Machine-learning estimates, not calculations

Be on Hf's site next to interstitial H in monoclinic HfO2 (P21/c) was studied in surrogate HSE06 (remark: shallow levels aren't counted), where its -1/-3 charge-state transition energy above the VBM equals 4.82 eV. Within estimated HSE06, the Cl interstitial directly beside C at a site normally held by O in α-Al2O3 (R-3c) (remark: shallow levels aren't counted) is found to have a E(-1/-3) − E_VBM of 5.82 eV. Re on Zn's site next to Ta on In's site in InGaZnO4 (P2/m) (an ordered alloy) was studied in ML-estimated HSE06 (remark: shallow levels aren't counted), where its energy of the +6/+5 transition above the valence band top equals 0.66 eV. An empty Cd lattice site paired with interstitial Fe at nearest-neighbour distance in zinc-blende CdTe (F-43m) was studied in ML-predicted HSE06 (remark: shallow levels aren't counted), where its position of the +1/0 level above the VBM equals 0.12 eV. Within surrogate HSE06, an extra N atom between lattice sites directly beside interstitial K in ZB GaAs (remark: shallow levels aren't counted) is found to have a thermodynamic charge transition level (+1/0) from the valence band of 0.25 eV. Within ML-estimated HSE06, the 1NN complex of a single Te atom replacing C with an extra H atom between lattice sites in C (Fd-3m) (remark: shallow levels aren't counted) is found to have a transition level above valence band (0/-1) of 4.9 eV. The Be_i-Mn_i complex in diamond cubic Si was studied in estimated HSE06 (remark: shallow levels aren't counted), where its transition level above valence band (+2/+1) equals 0.13 eV. Within ML-predicted HSE06, Sb on the Si sublattice immediately neighbouring Ga substituting for C in 3C-SiC (remark: shallow levels aren't counted) is found to have a ε(+2/+1) − E_V of 0.19 eV. The Si-on-Y substitution and the W_Y substitutional defect side by side in cubic Y2O3 (Ia-3) was studied in ML-HSE06 (remark: shallow levels aren't counted), where its ε(-1/-2) above the valence band maximum equals 5.14 eV. Within ML-HSE06, Be at an interstitial site paired with the Nb_Mo substitutional defect at nearest-neighbour distance in bulk 2H-MoS2 (remark: shallow levels aren't counted) is found to have a transition level above valence band (+1/0) of 1.37 eV. Within estimated HSE06, a nearest-neighbor pair of a Li atom at an interstitial site and As at an O site in monoclinic Ga2O3 (remark: shallow levels aren't counted) is found to have a ε(+2/+1) referenced to the valence band edge of 2.15 eV. One Zn atom in place of a host Hf atom next to the N-on-O substitution in HfZrO4 (Pc) (an ordered alloy) was studied in ML-estimated HSE06 (remark: shallow levels aren't counted), where its thermodynamic charge transition level (+5/+3) from the valence band equals 0.91 eV. Within ML-HSE06, the Sn-on-B substitution in the first coordination shell of a single Ba atom replacing B in bulk hexagonal BN (remark: shallow levels aren't counted) is found to have a ε(+1/0) − E_V of 1.77 eV. The Si_Se-V_Zn complex in zinc-blende ZnSe was studied in ML-HSE06 (remark: shallow levels aren't counted), where its +3/+2 level, VBM-referenced equals 0.18 eV. Within ML-HSE06, an extra F atom between lattice sites paired with C occupying one P site at nearest-neighbour distance in zinc-blende InP (F-43m) (remark: shallow levels aren't counted) is found to have a 0/-2 ionization level above the VBM of 0.99 eV. Within surrogate HSE06, W replacing a Zr atom beside Ca in place of one Zr atom in monoclinic ZrO2 (remark: shallow levels aren't counted) is found to have a +2/0 charge-state transition energy above the VBM of 0.88 eV.